ML-HSE06 gives TiMo2S4 [C2/m] an estimated energy gap of 0.31 eV.